Machine-learning estimates, not calculations

Rh(001) on YB2(10−11) (aluminium diboride structure)
functional: ML-r2SCAN+rVV10
remark: this method has passed no lab check, and failed one on pairs that react
work of separation: 4.44 J/m²

Ca(111) on YB-ended YB2(11−21) (aluminium diboride structure)
functional: ML-r2SCAN+rVV10
remark: this method has passed no lab check, and failed one on pairs that react
work of separation: 1.93 J/m²

P63/mmc Ru(10-10) on R3c BiAlO3(11-20)
functional: ML-r2SCAN+rVV10
remark: this method failed a lab check: work of separation
work of separation: 2.27 J/m²

Pnma ZrGe(001) on Fm-3m SrF2(111)
functional: ML-r2SCAN+rVV10
remark: this method failed a lab check: work of separation
work of separation: 0.87 J/m²

CoAl(110) on Hf-ended SrHfO3(101) (orthorhombic perovskite structure)
functional: ML-r2SCAN+rVV10
remark: this method failed a lab check: a work of adhesion's change between two substrates
work of separation: 1.72 J/m²

NbO (100)/Cu2ZnGeTe4 (001)
functional: ML-r2SCAN+rVV10
remark: this method failed a lab check: work of separation
work of separation: 2.48 J/m²

P-421c Pd4Se(100) on Fd-3m HfW2(110)
functional: ML-r2SCAN+rVV10
work of separation: 5.3 J/m²

LaMg (110)/monoclinic BiVO4 (11-1)
functional: ML-r2SCAN+rVV10
remark: this method failed a lab check: work of separation
work of separation: 2.69 J/m²

NbO (110)/KTbS2 (10-14)
functional: ML-r2SCAN+rVV10
remark: this method failed a lab check: work of separation
work of separation: 1.43 J/m²

AgMg (110)/CeO2 (111)
functional: ML-r2SCAN+rVV10
remark: this method failed a lab check: a work of adhesion's change between two substrates
work of separation: 1.54 J/m²

ZrCoBi (100)/tetragonal GeO2 (100)
functional: ML-r2SCAN+rVV10
work of separation: 2.02 J/m²

As2Te3 (001)/LaSeF (0001)
functional: ML-r2SCAN+rVV10
work of separation: 0.52 J/m²

Fm-3m Ac(111) on P-3m1 ZrS2(0001)
functional: ML-r2SCAN+rVV10
remark: this method failed a lab check: work of separation
work of separation: 1.78 J/m²

PdSi (101)/P (010)
functional: ML-r2SCAN+rVV10
remark: this method failed a lab check: work of separation
work of separation: 0.95 J/m²

CoSn2 (100)/Nb (110)
functional: ML-r2SCAN+rVV10
work of separation: 2.65 J/m²

Fm-3m Cu(110) on Pa-3 MgTe2(110)
functional: ML-r2SCAN+rVV10
remark: this method failed a lab check: work of separation
work of separation: 1.72 J/m²